According to ML-r²SCAN+rVV10 with HSE06 band edges, P63/mmc BN(0001) on P-4m2 Ga2AsP(100) [zincblende (110)] has a valence offset (film less substrate) of -1.6 eV.

According to ML-r²SCAN+rVV10 with HSE06 band edges, P4_2/mnm SnO2 (100)/P-3m1 Mg3Sb2 (0001), fit 2 has a valence offset (film less substrate) of -3.5 eV.

At the ML-r²SCAN+rVV10 with HSE06 band edges level, Pnma YScO3 (110)/Fm-3m RbBr (100) shows a valence offset (film less substrate) of 0.8 eV.

According to ML-r²SCAN+rVV10 with HSE06 band edges, P2_13 FeSi (110)/I-42d AgInS2 (110) has a valence offset (film less substrate) of 0.7 eV.

According to ML-r²SCAN+rVV10 with HSE06 band edges, P63/mmc GaSe(0001) on Pa-3 RuTe2(110) has a valence offset (film less substrate) of -0.1 eV.

According to ML-r²SCAN+rVV10 with HSE06 band edges, Pnma BaCu2S2 (001)/Fm-3m CaF2 (111) has a valence offset (film less substrate) of 5.5 eV.

According to ML-r²SCAN+rVV10 with HSE06 band edges, P-3m1 SnSe2 (0001)/R-3m NaLuS2 (10-14) has a valence offset (film less substrate) of -0.5 eV.

At the ML-r²SCAN+rVV10 with HSE06 band edges level, P3m1 CuScS2 (11-20)/P6_3/mmc WS2 (0001) shows a valence offset (film less substrate) of 0.3 eV.

At the ML-r²SCAN+rVV10 with HSE06 band edges level, Immm CsO (011)/Fm-3m SrO (100) shows a valence offset (film less substrate) of 2.2 eV.

According to ML-r²SCAN+rVV10 with HSE06 band edges, Pnma SrIn2O4(001) on P4/nmm SnO(001) has a valence offset (film less substrate) of -2.8 eV.

According to ML-r²SCAN+rVV10 with HSE06 band edges, Pnma Ca3SiO (100)/P4_2/mnm GeO2 (110), fit 2 has a valence offset (film less substrate) of 4.0 eV.

According to ML-r²SCAN+rVV10 with HSE06 band edges, F-43m InP (111)A/Fd-3m Fe (100) has a valence offset (film less substrate) of 0.5 eV.

At the ML-r²SCAN+rVV10 with HSE06 band edges level, I4/mmm CaO2(001) on P63mc InN(10-10) shows a valence offset (film less substrate) of -1.0 eV.

At the ML-r²SCAN+rVV10 with HSE06 band edges level, I-42d AgGaSe2(110) on Amm2 BaTiO3(010) shows a valence offset (film less substrate) of 2.6 eV.

According to ML-r²SCAN+rVV10 with HSE06 band edges, Pnma NaMgF3(001) on Fm-3m KCl(110) has a valence offset (film less substrate) of -2.2 eV.

At the ML-r²SCAN+rVV10 with HSE06 band edges level, Pnma SrZnO2 (001)/P6_3/mmc SrCuAs (0001) shows a valence offset (film less substrate) of -3.9 eV.